Properties predicted by machine learning.

formula  theory  valence offset (film less substrate) [eV]
Cmcm Ca3VN3(100)/Pn-3m Cu2O(110)  ML-r2SCAN+rVV10 with HSE06 band edges  0.8
Pm-3m K3AuO(110)/F-43m GaAs(110)  ML-r2SCAN+rVV10 with HSE06 band edges  0.6
Fm-3m CsF(110) on C2/m MgV2O6(001)  ML-r2SCAN+rVV10 with HSE06 band edges  -0.9
Fm-3m Mg2Si(110)/Pmc2_1 ScAlN2(010) [wurtzite (10-10)]  ML-r2SCAN+rVV10 with HSE06 band edges  2.3
C2/m Ga2O3(100)/R-3 La4Ti3O12(0001)  ML-r2SCAN+rVV10 with HSE06 band edges  -0.5
P3221 SiO2(10-10) on Cm AlGa3N4(010) [wurtzite (11-20)]  ML-r2SCAN+rVV10 with HSE06 band edges  -2.3
P4mm BaTiO3(100)/Ia-3 Al2O3(100)  ML-r2SCAN+rVV10 with HSE06 band edges  0.9
P4_32_12 Y2Ge2O7(001)/P6_3/mmc WSe2(0001)  ML-r2SCAN+rVV10 with HSE06 band edges  -2.6
I-42m Cu2ZnGeS4(001)/Fd-3m Ge(111)  ML-r2SCAN+rVV10 with HSE06 band edges  -0.7
F-43m AlP(110)/Cmcm MgTi2O5(001), lattice match 3  ML-r2SCAN+rVV10 with HSE06 band edges  2.7
P3121 Te(10-10) on Fm-3m HfO2(111)  ML-r2SCAN+rVV10 with HSE06 band edges  3.0
P-3m1 BaMg2P2(10-11) on I41/amd HfSiO4(101)  ML-r2SCAN+rVV10 with HSE06 band edges  3.7
Fm-3m LiBr(100) on Cmcm SnSe(010)  ML-r2SCAN+rVV10 with HSE06 band edges  -2.7
Pnma BeAl2O4(010)/P4mm PbTiO3(100)  ML-r2SCAN+rVV10 with HSE06 band edges  -1.7
R-3 YI3(0001)/P6_3mc CdS(10-10)  ML-r2SCAN+rVV10 with HSE06 band edges  -0.4
Pnma MoO3(100) on Cmcm InPO4(011)  ML-r2SCAN+rVV10 with HSE06 band edges  -1.1